Predictions of a model fitted to DFT for known or invented materials

| Formula | Space group | Theory | Result |
|---|---|---|---|
| Ba3Ga2Al2 | Immm | ML-r2SCAN | shear modulus G 15.6 GPa |
| Sc₃Zr₅C(10-12) surface | #193 | ML-r2SCAN | surface energy σ 1.64 J m-2 |